Estimates for ideal, clean interfaces

When Ag2O(110) with an AlGaAs2(100) [zincblende (110)] overlayer is calculated with estimated r2SCAN+rVV10, the work of separation is 2.09 J m⁻².

When MgF2(100) with a Mo3B2(110) overlayer is calculated with estimated r2SCAN+rVV10 (remark: this method failed a lab check: work of separation), the work of separation is 0.64 J m⁻².

When RbLaO2(10-14) with a ZnSiAs2(110) overlayer is calculated with estimated r2SCAN+rVV10, the work of separation is 0.43 J m⁻².

We ran estimated r2SCAN+rVV10 on SrCaSi(100) with an Ir4Si5(10-1) overlayer (remark: this method failed a lab check: work of separation) and found that its work of separation is 1.7 J m⁻².

When I4/mmm Gd2BiO2(001) on Pm-3m YMg(111) is calculated with estimated r2SCAN+rVV10, the work of separation is 2.68 J m⁻².

We ran estimated r2SCAN+rVV10 on ZrRu(110) with a TiSe(10-10) overlayer and found that its work of separation is 2.34 J m⁻².

We ran estimated r2SCAN+rVV10 on K3Bi(10-10) with a LiAlGe(110) overlayer and found that its work of separation is 0.42 J m⁻².

When AgCl(100) with a Rb2HgO2(001) overlayer is calculated with estimated r2SCAN+rVV10, the work of separation is 0.34 J m⁻².

When YSi(010) with a FeCo(110) overlayer is calculated with estimated r2SCAN+rVV10, the work of separation is 2.65 J m⁻².

When NbB2(0001) with a Zr(0001) overlayer is calculated with estimated r2SCAN+rVV10, the work of separation is 7.63 J m⁻².

When LaPb3(111) with a HfTe2(0001) overlayer is calculated with estimated r2SCAN+rVV10, the work of separation is 0.55 J m⁻².

We ran estimated r2SCAN+rVV10 on Li2Te(110) with a Rb3AuO(110) overlayer and found that its work of separation is 0.63 J m⁻².

We ran estimated r2SCAN+rVV10 on Cu2ZnSnS4(001) with a ScSe(100) overlayer (remark: this method failed a lab check: work of separation) and found that its work of separation is 1.56 J m⁻².